1. tetragonal CsNaSnTe₃ in #115: ML-r²SCAN energy of formation -0.8 eV/atom
2. Ni host with Sr solute at T = 900 K: ML-r²SCAN free energy of segregation to grain boundaries -2.2 eV